Estimated by a model fitted to DFT

Formula	Method	Remark	Interfacial work of separation [J/m2]
MgO (001)–Ca (001) interface	surrogate r²SCAN+rVV10	this method failed a lab check: a work of adhesion's change between two substrates	0.3
Nb2O5 (100) on a GeS (100) substrate	surrogate r²SCAN+rVV10	-	0.4
I4/mcm Ta2B(001) on P4/nmm LaSF(101)	surrogate r²SCAN+rVV10	this method failed a lab check: work of separation	2
TiSi (110) on a DyH2 (110) substrate	surrogate r²SCAN+rVV10	-	2
Zr (0001) on a Cu6Sn5 (110) substrate	surrogate r²SCAN+rVV10	-	3
P4/mmm TaRu(101) on R-3c Ga2O3(01-12)	surrogate r²SCAN+rVV10	this method failed a lab check: work of separation	2.9
CoF2 (100) on a LuVO4 (110) substrate	surrogate r²SCAN+rVV10	-	1.2
ErAuSn (110) on a La2SiO5 (010) substrate	surrogate r²SCAN+rVV10	-	1.4
ZrW2 (110) on a Pt5Se4 (001) substrate	surrogate r²SCAN+rVV10	-	3.2
P63/mmc Ti3Al(10-10) on P4/nmm ZrSiSe(001)	surrogate r²SCAN+rVV10	-	1.9
Imm2 Cu2SnTe3(010) on Cmce Ga(111)	surrogate r²SCAN+rVV10	-	0.9
Fm-3m Au(111) on R-3m YOF(01-12)	surrogate r²SCAN+rVV10	this method failed a lab check: work of separation	0.6
Ca (110) on an Au (100) substrate	surrogate r²SCAN+rVV10	-	2.6
NdZn (100) on a Sr (0001) substrate	surrogate r²SCAN+rVV10	-	1.5
hexagonal GaN (11-20) on a FeAs2 (010) substrate	surrogate r²SCAN+rVV10	-	1.4
YSb (100) on a RuO2 (110) substrate	surrogate r²SCAN+rVV10	-	2.3